Machine-learning estimates, not calculations

Q: What does surrogate r²SCAN+rVV10 give for a face-centered cubic Au(111)/D019 Ti3Al(0001) junction?
A: The W_sep is 4.01 J m⁻².